# Neural-network predictions for possibly hypothetical materials (not first-principles results)

ML-r²SCAN+U run on Ba2 Co1 Gd2 O12 Te2 in R-3 finished: me*[001] = 0.77 m0
ML-DFT (r2SCAN) run on KTcO4 (potassium technetium oxide) in I4_1/amd finished: me*[001] = 3.1 m0
ML-DFT (r2SCAN) run on Ag1 F6 Na1 Si1 in P2_12_12 finished: me*[001] = 0.66 m0
ML-r²SCAN+U run on Ba2CrF6 in P42/mnm finished: me*[001] = 1.10 m0
ML-DFT (r2SCAN) run on Ag2 Cd4 Ga2 S16 Se8 V13 in I-42m finished: me*[001] = 3.7 m0
ML-DFT (r2SCAN) run on Sr2Ta2O7 (strontium tantalum oxide) in Cmcm finished: me*[001] = 1.67 m0
ML-DFT (r2SCAN) run on KCuH2 (potassium copper hydride) in Fddd finished: me*[001] = 0.58 m0
ML-r²SCAN+rVV10 run on Cs4As2S5 in Cm finished: me*[001] = 1.26 m0
ML-DFT (r2SCAN) run on Nb2O5 (niobium oxide) in Pmmn finished: me*[001] = 1.12 m0
ML-DFT (r2SCAN) run on RbAuO2 (rubidium gold oxide) in Cmcm finished: me*[001] = 0.63 m0
ML-DFT (r2SCAN) run on Ra5Y8Zn4O21 (radium yttrium zinc oxide) in I4/m finished: me*[001] = 0.81 m0
ML-DFT (r2SCAN) run on ordered Cs0.5Rb0.5ScZnF6 in P1 finished: me*[001] = 0.92 m0